These calculated values have been blurred a little, so none is exact.

Going by approximate r²SCAN, the lowest energy found at a separation of 4.63 Å relative to the nearest-neighbor pair (charge state -3) for a nearest-neighbor C$_{O}$–Al$_{Zr}$ pair in baddeleyite (ZrO$_2$) should be about -0.07 eV.
Within approximate HSE06, the pairing energy (energy released on pairing) for N$_{O}^{•••••}$ + Y$_{Zr}$′ → (N$_{O}$–Y$_{Zr}$)$^{••••}$ for a nearest-neighbor Y$_{Zr}$–N$_{O}$ pair in HfZrO$_4$ (hafnium zirconium oxide) (No. 7, ordered alloy) (remark: the host may rearrange around N_O–Y_Zr(+4); N_O–Y_Zr(+4) may not be converged; the host may rearrange around N_O(+5); N_O(+5) may not be converged) comes to about 0.7 eV.
Question: For In in W at 750 K, what is the GB segregation energy at the energetically preferred site in approximate r²SCAN? Answer: -1.5 eV.
The short answer is that the approximate r²SCAN E$_{bind}$ of the vacancy-impurity complex (attractive if > 0) for the Mn–vacancy pair moving on the Ti sublattice in hcp Ti (No. 194) is 0.11 eV.
Question: For R-3 MgTiO3(01-12) on Pm-3m Rb3AuO(110), what is the VBO (film − the substrate) in approximate r2SCAN+rVV10 with HSE06 band edges? Answer: -2.99 eV.
Density functional theory with approximate HSE06 puts the migration energy (E$_m$) for three-dimensional transport for interstitial La diffusion in zinc-blende GaP (No. 216, charge state +3) at about 1.0 eV.
According to approximate r2SCAN+rVV10 with HSE06 band edges, the VBO (bottom layer − the top layer) for a Bi$_2$Te$_2$Se/ZrNBr heterobilayer (remark: this method failed a lab check: barrier for holes) equals -1.6 eV.
For reference, the approximate r²SCAN ideal work of separation with unrelaxed surfaces for a film of crystalline Nb$_3$Ru on ZrO$_2$, with 4.5 interfacial O atoms per nm² (remark: a learned potential made the glass) is 3.4 J m⁻².
Using approximate r²SCAN, we find that the lowest energy found at a separation of 3.85 Å relative to the nearest-neighbor pair (charge state -1) for a nearest-neighbor Y$_{Al}$–Mg$_{Al}$ pair in alpha-Al$_2$O$_3$ (No. 167) is -0.1 eV.
In the case of a nearest-neighbor V$_{Se}$–N$_{Se}$ pair in sphalerite ZnSe, the metastable donor level (+/0) below E$_c$ from approximate HSE06 is about 0.09 eV.
The pairing energy (energy released on pairing) for Li$_{Zn}^{•}$ + N$_{O}^{•••••}$ → (Li$_{Zn}$–N$_{O}$)$^{••••••}$ that approximate PBE0 assigns to a nearest-neighbor N$_{O}$–Li$_{Zn}$ pair in InGaZnO$_4$ (indium gallium zinc oxide) (No. 10, ordered alloy) (remark: the host may rearrange around Li_Zn–N_O(+6); Li_Zn–N_O(+6) may not be converged; N_O(+5) may not be converged) is about 1.2 eV.
Approximate r²SCAN predicts the E$_m$ in the (0 1 0) plane (upper bound) for interstitial K diffusion in ordered ferroelectric HfZrO$_4$ (No. 7, charge state +1) to be about 1.8 eV.
Approximate r²SCAN predicts the migration barrier along [0 0 1] for interstitial Hf diffusion in α-quartz GeO$_2$ (No. 152, charge state +4) to be about 0.98 eV.
